Estimates for ideal, clean interfaces

Formula	Theory	Remark	Work of separation [J/m²]
I4/m Ta4N5(001) on Pn-3m SiC2N4(100)	ML-estimated r2SCAN+rVV10	this method failed a lab check: work of separation	2
cubic YH2 (111) grown on enargite-type Cu3PSe4 (010)	ML-estimated r2SCAN+rVV10	this method failed a lab check: work of separation	2
β-Mo2N (101) grown on PbFCl-type CaHBr (001)	ML-estimated r2SCAN+rVV10	this method failed a lab check: work of separation	0.5
CrB-type TaB (001) grown on tetragonal Nb3B2 (110)	ML-estimated r2SCAN+rVV10	-	6
I4/mcm TiSb2(110) on P63mc MgTe(10-10)	ML-estimated r2SCAN+rVV10	this method failed a lab check: work of separation	0.7
monoclinic TaSe3 (001) grown on monoclinic ZrS3 (001)	ML-estimated r2SCAN+rVV10	this method failed a lab check: work of separation	0.2
cubic SrHg (110) grown on hexagonal Pt2Si3 (0001)	ML-estimated r2SCAN+rVV10	-	2
trigonal ZrTe2 (0001) grown on hcp Er (10-10)	ML-estimated r2SCAN+rVV10	-	1.9